# ML estimates (not first-principles results)

At the ML-r2SCAN meta-GGA level, tetragonal FeGaSn4 [I4/mcm, #140] shows a density of states at the Fermi energy of 0.386 per eV per atom.
At the ML-r2SCAN meta-GGA level, tetragonal Y4Nb4CoSn4C [P4/mmm, #123] shows a density of states at the Fermi energy of 0.482 per eV per atom.